# Surrogate-model predictions for real and hypothetical materials

Calculations on BaMnCoAs2 (I-4m2) with ML-r2SCAN yield a μ$_{0M}$ of 0.09 T.

Calculations on LiNaO$_8$Sb$_2$ (P2$_1$2$_1$2$_1$) with ML-r2SCAN yield a second-order elastic constant C$_{33}$ of 79 GPa.